Estimates for ideal, clean interfaces

Sb2Te3(0001) [R-3m]/HfS3(001) [P2_1/m] by ML-predicted r²SCAN+rVV10 → work of separation 0.3 J/m²
Cmcm NiB(111) on I4/mmm VNi3(112) by ML-predicted r²SCAN+rVV10 → work of separation 4.5 J/m²
IrO2(100) [P4_2/mnm]/HfMo2(100) [Fd-3m] by ML-predicted r²SCAN+rVV10 → work of separation 6.2 J/m²
CoPt(100) [P4/mmm]/TiB(210) [Pnma] by ML-predicted r²SCAN+rVV10 → work of separation 4.7 J/m²
CdS(110) [F-43m]/GeO2(10-11) [P3_121] by ML-predicted r²SCAN+rVV10 → work of separation 0.8 J/m²
HfB2(0001) [P6/mmm]/BiTi8O7(010) [Cmmm] by ML-predicted r²SCAN+rVV10 → work of separation 3.5 J/m²
Ti2GaC(0001) [P6_3/mmc]/PbSe(100) [Fm-3m] by ML-predicted r²SCAN+rVV10 (remark: this method failed a lab check: work of separation) → work of separation 3.2 J/m²
film of Hf(0001) on CrB-type TaB(101) by ML-predicted r²SCAN+rVV10 (remark: this method has passed no lab check, and failed one on pairs that react) → work of separation 4.3 J/m²
TiRe(110) [Pm-3m]/Pt(110) [Fm-3m] by ML-predicted r²SCAN+rVV10 → work of separation 5.6 J/m²
CrB(021) [Cmcm]/CdP2(100) [Pna2_1] by ML-predicted r²SCAN+rVV10 (remark: this method failed a lab check: work of separation) → work of separation 2.4 J/m²
TiB2(10-11) [P6/mmm]/GaAs(110) [F-43m] by ML-predicted r²SCAN+rVV10 (remark: this method failed a lab check: work of separation) → work of separation 1.6 J/m²
ScSe(100) [Fm-3m]/As2Te3(001) [C2/m] by ML-predicted r²SCAN+rVV10 (remark: this method failed a lab check: work of separation) → work of separation 0.7 J/m²
Pnma SrNbO3(100) on F-43m InSb(110) by ML-predicted r²SCAN+rVV10 (remark: this method failed a lab check: work of separation) → work of separation 1.2 J/m²